Neural-network predictions:

[ML-r2SCAN with HSE06's shift] a-P₂O₅–HfO₂ (83.5 mol% P₂O₅, 16.5 mol% HfO₂) (remark: a learned potential made the glass; this method failed a lab check): predicted optical band gap (Tauc) = 6.85 eV
[ML-r2SCAN with HSE06's shift] a-Ba₀.₅₅Si₀.₄₅O₀.₈₈N₀.₃₈ (remark: a learned potential made the glass; this method failed a lab check): predicted optical band gap (Tauc) = 3.74 eV
[ML-r2SCAN with HSE06's shift] a-Ga₁₇Ge₄Si₁₆Se₆₃ (at.%) (remark: a learned potential made the glass; this method failed a lab check): predicted optical band gap (Tauc) = 1.93 eV
[ML-r2SCAN with HSE06's shift] a-Ge₂₂Si₂₈S₅₀ (at.%) (remark: a learned potential made the glass; this method failed a lab check): predicted optical band gap (Tauc) = 1.55 eV
[ML-r2SCAN with HSE06's shift] a-Ge₆Si₁₄Sb₂₇S₅₃ (at.%) (remark: a learned potential made the glass; this method failed a lab check): predicted optical band gap (Tauc) = 1.27 eV
[ML-r2SCAN with HSE06's shift] amorphous Al50Si42Bi8 oxide (remark: a learned potential made the glass; this method failed a lab check): predicted optical band gap (Tauc) = 5.12 eV
[ML-r2SCAN with HSE06's shift] amorphous Ni38Bi38Hf24 oxide (remark: a learned potential made the glass; this method failed a lab check): predicted optical band gap (Tauc) = 3.48 eV
[ML-r2SCAN with HSE06's shift] amorphous Ti56B20Fe16Si8 oxide (remark: a learned potential made the glass; this method failed a lab check): predicted optical band gap (Tauc) = 4.07 eV
[ML-r2SCAN with HSE06's shift] a-Ge₁₃As₁₅Te₁₂Se₆₀ (at.%) (remark: a learned potential made the glass; this method failed a lab check): predicted optical band gap (Tauc) = 1.44 eV
[ML-r2SCAN with HSE06's shift] a-Ge₆Te₄₆Se₄₈ (at.%) (remark: a learned potential made the glass; this method failed a lab check): predicted optical band gap (Tauc) = 0.78 eV
[ML-r2SCAN with HSE06's shift] a-Al₂O₃–SiO₂–ZrO₂ (37.9 mol% Al₂O₃, 53.8 mol% SiO₂, 8.3 mol% ZrO₂) (remark: a learned potential made the glass; this method failed a lab check): predicted optical band gap (Tauc) = 5.81 eV
[ML-r2SCAN with HSE06's shift] a-Zn₂₄Te₇₆ (at.%) (remark: a learned potential made the glass; this method failed a lab check): predicted optical band gap (Tauc) = 0.76 eV